Every entry in this file is a machine-learned estimate of what the listed functional would return, not a calculated or measured result. Some random noise has been added.

Our surrogate r2SCAN estimate of the relaxed separation energy per unit area for the Ag (111)/Zr-ended ZrB₂ (0001) boundary decorated with H at an areal density of 11.5 nm^-2 (remark: not checked against measurements) is about 1.27 J/m2.
Surrogate HSE06 predicts the E$_{bind}$ (energy cost of separating the pair) for neutral defects for an arsenic dopant on an oxygen site paired with a germanium dopant on a lanthanum site in hexagonal lanthanum oxide (P$\bar{3}$m1, trigonal) to be about 4.1 eV.
Q: What is the surrogate HSE06 pairing energy (isolated defects minus complex) for neutral pair from neutral constituents for the complex formed by a Zr vacancy defect and vanadium incorporated on the Zr sublattice in baddeleyite (zirconium dioxide)? A: 3.92 eV.
For the cumulative binding energy of a monovacancy with two As and one Mg substituted in its first shell in diamond cubic Si (Fd-3m) (remark: all defects neutral), surrogate HSE06 yields 6.2 eV.
For a fluorine–tantalum defect pair (FSi–TaSi) in zinc-blende Si$_{0.5}$Ge$_{0.5}$ (alloy in an ordered configuration), the pair binding energy (positive if bound) for neutral defects at the surrogate HSE06 level of theory is about 2.2 eV.
The interfacial work of separation that surrogate r2SCAN+rVV10 assigns to a layer of Cu (111) on a substrate of Ni₂Si (210) with S at a coverage of 0.55 ML sandwiched between them (remark: this method has passed no lab check, and failed one on pairs that react) is about 1.8 J/m2.
Within surrogate r2SCAN, the work of adhesion (energy per area to part the interface into relaxed surfaces, leaving the impurity where the energy is lower) for Ta₂C (011̄2) covered first with an amount of S equivalent to 2.25 ML and then with Bi (0001) (remark: not checked against measurements) comes to 0.2 J/m2.
Note on MgO (110) coated with Pd (001), with an amount of C equivalent to 1.05 ML at the boundary (remark: not checked against measurements): interfacial work of separation with surrogate r2SCAN is about 1.4 J/m2.
For Mg at a site normally held by Si sitting between the Nb₃Ge film and the Si (100) surface (remark: an idealized interface), the segregation energy (final minus initial energy as the dopant leaves the semiconductor interior for the best interface site) expected from surrogate r2SCAN is -3.4 eV.
Within the surrogate r2SCAN approximation, the interface segregation energy (referenced to the dopant inside the semiconductor, negative if the best interface site attracts it) for Pd₂Si on SiGe (110) with the Zr_i defect at the interface (remark: an idealized interface) takes the value -2.6 eV.
